Properties predicted by machine learning for real and hypothetical materials

crystal	space group	method	hole effective mass m_h* [m0]
SrSiP2	Cm	ML-r2SCAN	0.62
CuAsSe4	C2/c	ML-r2SCAN+rVV10	1.51
sodium mercury cobalt fluoride NaHg2CoF8	Pm	ML-r2SCAN	7.1
C14H17ClF2	P-1	ML-r2SCAN+rVV10	10.0